# Neural-network predictions for real and hypothetical materials (not calculations)

Calculations on ordered Sn0.5Si0.5(210) surface [Pnma, orthorhombic] with ML-RPBE yield an OH adsorption energy (RPBE) of -0.67 eV.

With ML-RPBE, we obtain for Dy3La2Ge4(001) surface [P2_1/c, monoclinic] a H adsorption energy (RPBE) of -0.70 eV.

With ML-RPBE, we obtain for InPtMg(100) surface [F-43m, cubic] a CO adsorption energy (RPBE) of -0.84 eV.

With ML-RPBE, we obtain for Sc3Ba2(010) surface [Cmce, orthorhombic] a CO adsorption energy (RPBE) of -2.00 eV.

Calculations on the (111) surface of Zn2SiTe4 [Pnma] with ML-RPBE yield a Cl adsorption energy (RPBE) of -0.41 eV.

Calculations on PtRu3Ti4(111) surface [Pmmm, orthorhombic] with ML-BEEF-vdW, on RPBE's structures yield a BEEF-vdW-computed energy of adsorption for OH of -1.76 eV.

Calculations on Zr5Te4(110) surface [I4/m, tetragonal] with ML-RPBE yield an O adsorption energy (RPBE) of -1.70 eV.

Calculations on Si15C12N4(110) surface [I-43m, cubic] with ML-RPBE yield a H adsorption energy (RPBE) of -0.97 eV.

With ML-RPBE, we obtain for the (203) surface of La3Cd7Ge4 [C2/m] a N adsorption energy (RPBE) of -0.37 eV.

Calculations on a (001)-oriented surface of stranskiite (CuZn2As2O8) with an ML model of the study of adsorption in HSE06+D4 (starting from r²SCAN's structures) yield a HSE06-D4 adsorption energy of OH of 2.55 eV.

Calculations on Zn2Ir4Ag5(31-2) surface [C2/m, monoclinic] with an ML model of the study of adsorption in HSE06+D4 (starting from r²SCAN's structures) yield a H adsorption energy (HSE06+D4) of -0.73 eV.

Calculations on Ga4GeSb2Te(100) surface [I-42m, tetragonal] with an ML model of the study of adsorption in HSE06 (starting from r²SCAN's structures) yield a CO adsorption energy (HSE06) of -0.26 eV.

Calculations on the (010) surface of TiMn2BiTe2Pb [P1] with ML-r2SCAN yield a F adsorption energy (r2SCAN) of -1.35 eV.

Calculations on In8Rh8RuZr7Mg8(310) surface [F-43m, cubic] with an ML model of the study of adsorption in HSE06 (starting from r²SCAN's structures) yield a ΔE_F* (HSE06) of -2.25 eV.

Calculations on Y4OSb(01-12) surface [R-3m, rhombohedral] with an ML model of the study of adsorption in HSE06+D4 (starting from r²SCAN's structures) yield a N adsorption energy (HSE06+D4) of -3.33 eV.

With ML-BEEF-vdW, on RPBE's structures, we obtain for the (10-17) surface of KLi6PtO6 [R-3m] a H adsorption energy (BEEF-vdW) of -1.40 eV.